Estimates for ideal, clean interfaces

When a film of MgB2(10-11) [P6/mmm] on MgAl2Se4(0001) [R-3m] is calculated with ML-estimated r2SCAN+rVV10 (remark: this method failed a lab check: work of separation), the W_sep is 0.3 J/m^2.